Output of a DFT surrogate for materials that may not exist (not calculations).

Li6YScP4 in P-1 / ML-r²SCAN / CBM effective mass: 0.65 m0
Bi2SeF5 in Pc / ML-r²SCAN+U / CBM effective mass: 1.40 m0
CsHfON in Pca2_1 / ML-r²SCAN / CBM effective mass: 0.59 m0
BaMg3TiP4 in Cm / ML-r²SCAN / CBM effective mass: 1.17 m0
Si12H16CaK2N12O16 in C2/m / ML-r²SCAN+rVV10 / CBM effective mass: 0.53 m0
TlMoW3Se4S5 in P-1 / ML-r²SCAN+rVV10 / CBM effective mass: 1.18 m0
Y3BSe6 in Cmc2_1 / ML-r²SCAN+rVV10 / CBM effective mass: 0.81 m0
CsLa(TeO3)2 in C2/c / ML-r²SCAN / CBM effective mass: 2.21 m0
Tl2CeCl6 in P2_1/c / ML-r²SCAN+rVV10 / CBM effective mass: 46 m0
Ca[B(OH)4]2·2H2O in P2/c / ML-r²SCAN+rVV10 / CBM effective mass: 0.55 m0
Rb2Y2HfS6 in C2/m / ML-r²SCAN+rVV10 / CBM effective mass: 0.71 m0
AuAl31O48 in R3 / ML-HSE06 with spin-orbit coupling where it matters, over all directions / CBM effective mass: 9.8 m0
SrCoPO6 in C2 / ML-r²SCAN+U / CBM effective mass: 8.7 m0
Li7H5O in Cmcm / ML-HSE06 with spin-orbit coupling where it matters, over all directions / CBM effective mass: 0.68 m0
Cs4AuCl3 in P21 / ML-r²SCAN+rVV10 / CBM effective mass: 0.94 m0
ordered In0.875Al0.125As in P-42m / ML-r²SCAN+rVV10 / CBM effective mass: 0.051 m0
C20H25NO5 in P1 / ML-r²SCAN+rVV10 / CBM effective mass: 9.9 m0
ZrCNO5 in P-1 / ML-r²SCAN / CBM effective mass: 5.3 m0
BiCl2·2H2O in C2/m / ML-r²SCAN+U+rVV10 / CBM effective mass: 0.81 m0
SnTaNbO6 in Cc / ML-r²SCAN+rVV10 / CBM effective mass: 2.06 m0
RbK2TiBr6 in P1 / ML-r²SCAN+U+rVV10 / CBM effective mass: 18.0 m0
Ge5H7NO in P2_1/c / ML-r²SCAN+rVV10 / CBM effective mass: 0.72 m0
Al6Sb4Te3 in Cc / ML-r²SCAN+rVV10 / CBM effective mass: 0.42 m0
C23H19N3O2 in C2 / ML-r²SCAN+rVV10 / CBM effective mass: 7.1 m0